Calculated results with some random noise added

| formula | space group | case | method | remark | result |
|---|---|---|---|---|---|
| bulk hexagonal BN | - | 1NN complex of the N_B substitutional defect with N occupying one B site | approximate HSE06 | - | pair binding energy (N_B(0) + N_B(0) → N_B–N_B(0)) 0.04 eV |
| Ge-I | - | Sb substituting for Ge adjacent to Sn on the Ge sublattice | approximate HSE06 | - | binding energy (positive if they attract) (Sb_Ge(+1) + Sn_Ge(0) → Sb_Ge–Sn_Ge(+1)) -0.03 eV |
| bixbyite Y2O3 | - | Ca on Y's site next to interstitial H | approximate HSE06 | - | binding energy for all-neutral constituents 4.7 eV |
| hafnon, HfSiO4 | - | P_Si-Si_Hf complex | approximate HSE06 | - | binding energy (positive if they attract) (between neutral defects) 2.19 eV |
| In0.5Ga0.5As, with In and Ga in alternate (001) planes (the real alloy is mostly random) | - | Te replacing an As atom beside a Te atom occupying an As site | approximate HSE06 | - | binding energy in the neutral charge state 0.12 eV |
| bixbyite In2O3 | - | F_O-Mg_In pair | approximate HSE06 | the host may rearrange around Mg_In(+1) | Fermi-level-dependent binding energy at the host's own trapped hole's level 0.16 eV |
| α-Al2O3 | - | Cl in place of one O atom next to Ga on the Al site | approximate HSE06 | some electrons of Ga_Al(-2) may be the host's own | fixed-charge binding energy (q = -1) 2.3 eV |
| hexagonal GaN | - | Cd on Ga's site next to Zn on Ga's site | approximate HSE06 | - | pair binding energy at total charge -1 0.37 eV |
| monoclinic HfO2 | - | S_O substitutional defect adjacent to W at a site normally held by Hf | approximate HSE06 | a level of S_O–W_Hf may be missing | binding energy (positive if they attract) (S_O(0) + W_Hf(+1) → S_O–W_Hf(+1)) 0.38 eV |
| Hf0.5Zr0.5O2 in hafnia's polar orthorhombic form, with Hf and Zr in alternate (001) planes | - | complex of a single O vacancy and an empty O lattice site at nearest-neighbour separation | approximate HSE06 | - | binding energy (positive if they attract) (v_O(-2) + v_O(-2) → v_O–v_O(-4)) 0.31 eV |
| wurtzite AlN | - | Al vacancy beside Sc replacing an Al atom | approximate HSE06 | Sc_Al–v_Al can rearrange into a lower defect; v_Al can rearrange into a lower defect | neutral complex dissociation energy 0.29 eV |
| monoclinic Ga2O3 | - | Al on Ga's site next to C on O's site | approximate HSE06 | - | stabilization energy of the pair in Al_Ga(0) + C_O(0) → Al_Ga–C_O(0) -0.28 eV |
| α-quartz SiO2 | - | Hf_Si substitutional defect adjacent to the Ga-on-Si substitution | approximate HSE06 | Ga_Si–Hf_Si(+1) has rearranged away from the named sites; the host may rearrange around Ga_Si–Hf_Si(+1) | binding energy (positive if they attract) (Ga_Si(+1) + Hf_Si(0) → Ga_Si–Hf_Si(+1)) 0.52 eV |
| monoclinic ZrO2 | - | nearest-neighbor pair of Ga substituting for Zr and substitutional Al on the Zr sublattice | approximate HSE06 | the host may rearrange around Al_Zr–Ga_Zr(+2); the host may rearrange around Al_Zr(+1); the host may rearrange around Ga_Zr(+1) | energy gain upon Al_Zr(+1) + Ga_Zr(+1) → Al_Zr–Ga_Zr(+2) 1.25 eV |
| α-quartz GeO2 | - | nearest-neighbor pair of an O vacancy and Y at a Ge site | approximate HSE06 | a lower state of Y_Ge–v_O(+2) may be missing; Y_Ge can rearrange into a lower defect | energy released by the reaction Y_Ge(0) + v_O(+2) → Y_Ge–v_O(+2) 2.14 eV |
| 4H-SiC | P63mc | Cl_C substitution next to Ga in place of one Si atom | approximate HSE06 | - | binding energy associated with Cl_C(+3) + Ga_Si(-1) → Cl_C–Ga_Si(+2) 2.3 eV |
| bulk 2H-MoS2 | - | empty Mo lattice site adjacent to W on the Mo sublattice | approximate HSE06 | W_Mo–v_Mo(-3) may not be converged; v_Mo(-3) may not be converged | binding energy (positive if they attract) (W_Mo(0) + v_Mo(-3) → W_Mo–v_Mo(-3)) -0.21 eV |
| zinc-blende GaAs | - | one Cu atom in place of a host Ga atom paired with N occupying one As site at nearest-neighbour distance | approximate HSE06 | - | binding energy (positive if they attract) (between neutral defects) 0.32 eV |
| C | Fd-3m | single Be atom replacing C in the first coordination shell of Al at a site normally held by C | approximate HSE06 | - | energy gain upon Al_C(0) + Be_C(0) → Al_C–Be_C(0) 5.62 eV |
| rutile TiO2 | - | first-neighbour pair formed by one F atom in place of a host O atom and F occupying one O site | approximate HSE06 | sensitive to the host's soft mode | energy lowering upon pairing, F_O(0) + F_O(0) → F_O–F_O(0) 0.15 eV |
| zincite (ZnO) | - | Al_Zn-V_O pair | approximate HSE06 | - | complex binding energy, Al_Zn(+1) + v_O(0) → Al_Zn–v_O(+1) -0.7 eV |
| InGaZnO4 | P2/m | Zn monovacancy adjacent to the Al-on-Ga substitution, an ordered alloy | approximate HSE06 | the host may rearrange around Al_Ga–v_Zn(0); Al_Ga–v_Zn can rearrange into a lower defect; the host may rearrange around v_Zn(0) | binding energy, neutral complex from neutral partners -0.13 eV |
| diamond cubic Si | - | S on the Si sublattice and N on the Si sublattice on neighbouring sites | approximate HSE06 | - | binding energy (positive if they attract) (between neutral defects) 2.57 eV |
| zinc-blende GaP | - | missing P atom beside a Te_P substitution | approximate HSE06 | Te_P–v_P can rearrange into a lower defect; v_P can rearrange into a lower defect | binding energy at E_F = mid-gap 0.57 eV |
| rutile SnO2 | - | O vacancy in the first coordination shell of F at a site normally held by O | approximate HSE06 | - | binding energy for all-neutral constituents 0.43 eV |
| 2H-WS2 | P63/mmc | single C atom replacing S with Nb substituting for W as its nearest neighbour | approximate HSE06 | - | binding energy for C_S(-1) + Nb_W(-1) → C_S–Nb_W(-2) -0.83 eV |
| SiGe, ordered as zinc blende (the real alloy is random) | - | Si vacancy next to a Si vacancy | approximate HSE06 | v_Si–v_Si(-2) can rearrange into a lower defect; v_Si–v_Si can rearrange into a lower defect | energy gain upon v_Si(-1) + v_Si(-1) → v_Si–v_Si(-2) 0.46 eV |